Machine-learning estimates, not calculations

Fm-3m VN(100) on Pa-3 PdAs2(110)
functional: ML-predicted r2SCAN+rVV10
work per unit area to separate the interface into two free surfaces: 1.21 J/m2

hexagonal niobium nitride (10-11)/cubic gallium phosphide (110) interface
functional: ML-predicted r2SCAN+rVV10
remark: this method failed a lab check: work of separation
work per unit area to separate the interface into two free surfaces: 2.33 J/m2

B32 LiGa(111)/B3 aluminum antimonide (111)A interface
functional: ML-predicted r2SCAN+rVV10
remark: this method failed a lab check: work of separation
work per unit area to separate the interface into two free surfaces: 1.32 J/m2

hexagonal niobium disilicide (10-10)/hexagonal aluminum diboride (10-11) interface
functional: ML-predicted r2SCAN+rVV10
work per unit area to separate the interface into two free surfaces: 2.71 J/m2

I4/mmm TaNi2(112) on Im-3m Nb(110)
functional: ML-predicted r2SCAN+rVV10
work per unit area to separate the interface into two free surfaces: 4.54 J/m2

Im-3m Nb(111) on R-3m TlBiS2(0001)
functional: ML-predicted r2SCAN+rVV10
remark: this method failed a lab check: work of separation
work per unit area to separate the interface into two free surfaces: 2.17 J/m2

full-Heusler Co₂FeAl(110)/tetragonal diplatinum silicide (112) interface
functional: ML-predicted r2SCAN+rVV10
work per unit area to separate the interface into two free surfaces: 4.34 J/m2

monoclinic scandium niobate (110)/cubic cesium chloride (110) interface
functional: ML-predicted r2SCAN+rVV10
work per unit area to separate the interface into two free surfaces: 0.43 J/m2